Estimates, from a fitted model

compound | ML-estimated mean atomic volume [Å^3]
Tl2LiCrC6N6: 17.61
ZnH12P3S2N2O6: 11.06
NbSnPt: 18.81
Cs14Fe4O13: 24.5
LiPt2O3: 10.90
Sr2H6C: 12.24
Sr2.55Mn2S0.45: 32.8
Nb4Ag2Se4O19: 13.98
LaSiRh [F-43m]: 21.5
Rb2CoF5: 17.26
SnC2O2P2 [P-1]: 17.90
SrCe2ZnS5 [I4/mcm]: 22.9
Ag2PHO3F2: 12.53
H2Br2O3: 15.57
OH4Si3N3: 11.48
SrCoSn3: 24.0
TlHo2: 27.0
RbSi4: 22.9
MgTmAl: 22.6
Gd2.88Nd0.12AlO6: 13.85
CrSi2P3 [Imm2]: 17.48
CuH5C5Cl3O: 13.41
Ba2AlBiSe5: 29.6
Ca3V3Ge2SbSe14: 24.4
Be3As2: 14.31
LaGa6H6ClO2 [P-1]: 15.64
Pt31Ge20: 15.72
YH4C4F: 9.96
BaFeSeF: 20.9
Rb3InAs2O8: 16.53
Cr2Bi2O9: 14.39
La6MnBr10: 33.0